Surrogate-model predictions for possibly hypothetical materials

YInO3/La0.5Bi0.5ScO3 heterojunction, strained to YInO3 (001); an ML model of a dielectric-dependent hybrid + SOC (remark: this method failed a lab check); VBO (first layer − the second layer) -0.54 eV
monoclinic Co2Mg3La3 [#12]; ML-DFT-r2SCAN; bulk elastic modulus 38.7 GPa
tetragonal BeCN2 [#122], point defect Cu(Be); ML-DFT-HSE06 (remark: further charges may be stable); trap level Et − Ev (0/−) 2.20 eV
monoclinic ZnCoTiSb2 [#11]; ML-r2SCAN+rVV10; E_f -0.24 eV/atom
MgGa2Ge [P4/mmm]; ML-DFT-r2SCAN; electron-phonon resistivity at 300 K 10.4 uOhm cm
MgInSbTe [R3m]; ML-DFT-HSE06; predicted Eg 1.24 eV
Rh2P/InP (001) interface; ML-r2SCAN with HSE06 band edges (remark: this method failed a lab check); n-type Schottky barrier 0.37 eV
GaSb/In0.4375Al0.5625Sb on GaSb(110); ML-HSE06 + SOC (remark: this method failed a lab check); CBO (second layer − the first layer) 0.33 eV